Output of a DFT surrogate for possibly hypothetical materials.

With ML-r2SCAN+rVV10 with HSE06 band edges, we obtain for the Au(110)/ML PdSe₂ junction (remark: this method failed a lab check) a φBn of 0.80 eV.